Compound; Theory; Remark; Estimated Eg (Tauc) [eV]
a-Ge0.64Te0.24Ga0.12; ML-r²SCAN with HSE06's shift; "a learned potential made the glass; this method failed a lab check"; 0.5